README: all listed values are machine-learned estimates of what the stated method would give and should not be cited as calculations or measurements. Some random noise has been added.

In this work, the impurity-modified work of separation for Ni(111) on N-ended ε-Fe2N-type Ta2N(-12-11) with 2/3 ML of S between them (remark: not checked against measurements) at the ML-r2SCAN level is 2.2 J/m².
ML-r2SCAN | the Co_i defect where Ba (bcc) meets Si(001) (remark: an idealized interface) | interfacial dopant segregation energy | about -1.3 eV
The bulk-to-interface transfer energy (dopant energy at the best interface site minus that in the semiconductor) that ML-r2SCAN assigns to substitutional Se on the Ge site at the Ge(001) face beneath a layer of Lu5Si3 (remark: an idealized interface) is -3.29 eV.
Entry for an overlayer of Cu(001) on C40-type TaSi2(0001) with N impurities at 1.3e15 cm⁻² at the buried interface (remark: not checked against measurements): ML-r2SCAN work of separation = 1.0 J/m².
The interfacial segregation energy (energy at the preferred interface site, taking the semiconductor interior as zero) obtained with ML-r2SCAN for H at an interstitial site at the interface that Si(001) forms with amorphous Al2O3 (remark: an idealized interface; a learned potential made the glass) is -0.5 eV.
System: the 1NN complex of the Au interstitial with N on the O sublattice in rutile TiO2 (remark: all defects neutral); functional: ML-HSE06; pairwise binding energy: 1.28 eV.
ML-HSE06 puts the pair binding energy for the Ta-on-Mo substitution and C on the Se sublattice on neighbouring sites in monolayer MoSe2 (remark: all defects neutral) at 0.50 eV.
For the first-neighbour pair formed by Co at a site normally held by In and an interstitial Hf atom in zinc-blende InP, the pair binding energy (energy of the isolated neutral defects minus that of the neutral pair) at the ML-HSE06 level of theory is 1.78 eV.
At the ML-r2SCAN level, the segregation energy for an extra Ag atom between lattice sites at an interface site in the Ta3Au/Si(110) stack (remark: an idealized interface) is -2.51 eV.
The dopant segregation energy (best interface site relative to the semiconductor interior, negative if the interface is preferred) obtained with ML-r2SCAN for CaBi2 on Si(001) with an extra F atom between lattice sites at the interface (remark: an idealized interface) is about -3.38 eV.
Note that the ML-HSE06 defect-defect binding energy for Pt on the Mo sublattice adjacent to H at a site normally held by Se in monolayer MoSe2 (remark: all defects neutral) is 2.0 eV.
Method: ML-r2SCAN+rVV10; property: relaxed adhesion energy (work per area to split the interface, minimized over which surface keeps the impurity); structure: LaAlO3(10-10) (rhombohedral perovskite structure) coated with CuAu(101), with O at 0.29 monolayer coverage at the boundary (remark: this method failed a lab check: a work of adhesion's change between two substrates); value: 1.3 J/m2.
